Machine-learning estimates, not calculations

Within ML-r2SCAN+rVV10, P63/mmc Ta4AlC3 (0001) grown on Fm-3m Yb (100) is found to have a work of separation of 2.56 J/m². Within ML-r2SCAN+rVV10, I4/mmm MoSi2(001) on R-3 Y6WO12(11-20) (remark: this method failed a lab check: work of separation) is found to have a work of separation of 1.16 J/m².